Calculated results with some random noise added

Task: estimate the approximate DFT-r2SCAN result for vanadium migration by the interstitial mechanism in HfO2 (Pca21) (polar orthorhombic, charge +2, unpaired electrons: 3) (remark: r2SCAN's barrier changed by +0.32 eV from the smaller supercell to the larger, so it may not be converged in the cell's size).
Answer: migration barrier (along [0 0 1]) 3.24 eV

Q: What does approximate DFT-HSE06 give for interstitial argon diffusion in wurtzite AlN (P6₃mc, no. 186) (charge state 0) (remark: r2SCAN's barrier changed by +0.46 eV from the smaller supercell to the larger, so it may not be converged in the cell's size)?
A: The migration barrier (within the (0 0 1) plane) is 1.54 eV.

Q: What does approximate DFT-r2SCAN give for He migration by the interstitial mechanism in BN (F-43m) (zinc-blende, charge 0)?
A: The migration barrier (in all three dimensions) is 1.78 eV.

Q: What does approximate DFT-HSE06 give for Cu migration by the vacancy mechanism in ZnO (P63mc) (wurtzite, on Zn's site, paired with a vacancy of Zn, charge -2, unpaired electrons: 1)?
A: The migration barrier (within the (0 0 1) plane) is 0.9 eV.

Task: estimate the approximate DFT-r2SCAN result for interstitial zinc diffusion in orthorhombic YF₃ (Pnma, no. 62) (charge state 0).
Answer: migration barrier (along [0 1 0]) 0.44 eV

Q: What does approximate DFT-r2SCAN give for interstitial beryllium diffusion in rhombohedral LiTaO₃ (R3c, no. 161) (charge state +2)?
A: The migration barrier (within the (0 0 1) plane) is 0.65 eV.

Task: estimate the approximate DFT-HSE06 result for migration of the Hf_Ga–v_Ga pair in zinc-blende GaP (F4̄3m, no. 216) (charge state -2).
Answer: migration barrier (in all three dimensions) 2.37 eV

Q: What does approximate DFT-HSE06 give for interstitial arsenic diffusion in garnet Y₃Al₅O₁₂ (Ia3̄d, no. 230) (charge state -1) (remark: In r2SCAN a form with the displaced host atom further from the guest, or the host further rearranged, lies up to 0.4 eV below the lowest compact form; The lowest form's or the saddle's largest moves, in the smaller cell and then in HSE06, add up to over 0.8 Å, so HSE06's value is less sure)?
A: The migration barrier (in all three dimensions) is 0.88 eV.

Task: estimate the approximate DFT-r2SCAN result for interstitial molybdenum diffusion in rutile GeO₂ (P4₂/mnm, no. 136) (charge state +2, unpaired electrons: 2).
Answer: migration barrier (along [0 0 1]) 1.78 eV

Q: What does approximate DFT-r2SCAN give for Au migration by the interstitial mechanism in Al2O3 (C2/m) (θ-phase, charge +1)?
A: The migration barrier (along [0 1 0]) is 0.09 eV.

Q: What does approximate DFT-r2SCAN give for He migration by the interstitial mechanism in TiO2 (P42/mnm) (rutile, charge 0)?
A: The migration barrier (along [0 0 1]) is 0.36 eV.

Task: estimate the approximate DFT-r2SCAN result for interstitial chlorine diffusion in zircon-type HfSiO₄ (I4₁/amd, no. 141) (charge state +1) (remark: The lowest form's or the saddle's largest moves, in the smaller cell and then in HSE06, add up to over 0.8 Å, so HSE06's value is less sure).
Answer: migration barrier (along [0 0 1]) 0.54 eV

Task: estimate the approximate DFT-r2SCAN result for interstitial nickel diffusion in zinc-blende ZnS (F4̄3m, no. 216) (charge state 0).
Answer: migration barrier (in all three dimensions) 0.75 eV

Q: What does approximate DFT-HSE06 give for interstitial hafnium diffusion in rhombohedral YOF (R3̄m, no. 166) (charge state +2, unpaired electrons: 2) (remark: If the spin changes on the way, to 0 unpaired electrons, the barrier in r2SCAN could be as low as 3.91 eV)?
A: The migration barrier (within the (0 0 1) plane) is 3.78 eV.

Task: estimate the approximate DFT-HSE06 result for Mn migration by the interstitial mechanism in Si (Fd-3m) (diamond-cubic, charge +1, unpaired electrons: 4).
Answer: migration barrier (in all three dimensions) 0.61 eV

Q: What does approximate DFT-r2SCAN give for interstitial platinum diffusion in zircon-type ZrSiO₄ (I4₁/amd, no. 141) (charge state 0)?
A: The migration barrier (along [0 0 1]) is 0.73 eV.